Surrogate-model predictions

tetragonal TiAl (001)/hexagonal Hf (10-10) was studied in surrogate r2SCAN+rVV10, where its work of separation per unit area equals 4 J m⁻².
Within surrogate r2SCAN+rVV10, tetragonal Pd4S (100)/orthorhombic BaSiN2 (010) (remark: this method failed a lab check: work of separation) is found to have a work of separation per unit area of 0.9 J m⁻².